Machine-learning estimates, not calculations

Within ML-estimated HSE06, K on Y's site next to interstitial Cu in cubic Y2O3 (space group Ia-3) is found to have an association energy (isolated defects minus complex) for Fermi level at the conduction band minimum of -0.19 eV.

Within ML-HSE06, a Kᵢ-V_Si pair in alpha-quartz silicon dioxide (space group P3₂21, No. 154) is found to have an association energy (isolated defects minus complex) for Fermi level in the middle of the gap of 3.82 eV.